Properties predicted by machine learning for real and hypothetical materials (not calculations)

Si(001)–ScRu interface, with Hf segregation; ML-r2SCAN with HSE06 band edges (remark: this method failed a lab check); n-type Schottky barrier: 0.25 eV
β-Al0.25In0.25Ga1.5O3/β-(Lu0.375In0.625)2O3 heterostructure (substrate: β-Al0.25Ga1.75O3(010)); an ML model of a dielectric-dependent hybrid with spin–orbit coupling (remark: this method failed a lab check); valence-band edge of β-Al0.25In0.25Ga1.5O3 above that of β-Lu0.75In1.25O3: -0.45 eV
Nd3YO6 (R-3), O_i migration, ion charge: -2, path: the easiest; ML-r2SCAN on a learned potential's paths; migration barrier: 1.18 eV
CaSn3F12 (P-1); ML-r²SCAN; hole effective mass m_p*: 3.7 mₑ
Rb2CaPbSb2 (Fddd), (001) facet; ML-r2SCAN+rVV10; E_vac − E_VBM: 2.65 eV
KFe4O8 (R3), 300 K; ML-r²SCAN; monoisotopic lattice thermal conductivity: 4.3 W/mK
HgBeS2 (P-4m2); ML-HSE; optical dielectric constant: 6.28
Be2TiO4 (I4/mmm), (001) facet; ML-r2SCAN+rVV10; E_vac − E_VBM: 7.00 eV
Cu(111)/arsenene monolayer junction; ML-r2SCAN+rVV10; unrelaxed work of adhesion: 1.22 J/m²
MgCoCuH6 (R-3m); ML-r²SCAN; formation energy: -0.10 eV/atom
amorphous Se0.59S0.18Ge0.12Ag0.11; ML-r2SCAN+rVV10 (remark: a learned potential made the glass); E_form: -0.02 eV/atom
Zr3Y2O (P4/mbm), (201) facet; ML-r²SCAN; surface energy per unit area: 1.41 J/m²
Zr3TiRh4 (P4/mmm), (103) facet; ML-r²SCAN; surface energy per unit area: 1.72 J/m²
CsZnScF6 (P-6m2); ML-HSE; estimated energy gap: 7.77 eV
copper vanadium telluride (P-43m), copper antisite on the vanadium site; ML-r2SCAN with HSE06 band edges (remark: further charges may be stable); E(+/0) - E_VBM: 0.19 eV
amorphous Pb0.5Y0.26B0.24O1.25; ML-r2SCAN+rVV10 (remark: a learned potential made the glass); density: 6.69 g cm⁻³